## SmNi₂Ga [Pnma]
ML-r2SCAN results
modulus of rigidity: 36.6 GPa